Estimates, from a fitted model

# ML-estimated zero-frequency dielectric constant; ML-estimated shear modulus [gigapascals]; ML-estimated coefficient of thermal expansion [10⁻⁶ K⁻¹]; ML-estimated atomic volume [Å³/atom]; ML-estimated energy gap [electron-volts]
InLiRb₂S₄Te₃, 12 11.8 24.6 29.2 1.94
MnO₄Tm₂, 12 62 7.7 13.55 3.83
Ba₂FeGe₂O₇, 10 32.3 9.5 16.40 2.88
Br0.1Cl0.9, 3.6 4.17 46.8 28.2 2.96
Li₄NaO₅Ta, 13 57 18.1 10.25 4.92
La₂O₆PbSr, 21 52 10.1 15.62 2.84
Ba₁.₉₂Nd₀.₀₄Ce₀.₀₄Mg₀.₉₈Mn₀.₀₂Ge₂O₇, 9 36.2 9.5 16.27 4.34
MnNd₂NiO₆, 18 74 10.5 11.34 1.47